Estimates, from a fitted model

ML-estimated bulk modulus [GPa]
LuPSe4 is 33.5
EuAu2F8 [P4/mcc] is 29.8
BeZn2SO5 is 72
Sc2Mn0.9Cd0.1Se4 is 68
Ce2Br2Ge2 [C2/m] is 36.9
LiCu(GeO3)2 is 79
Zr(CoO2)2 is 166
SmVSe3 is 81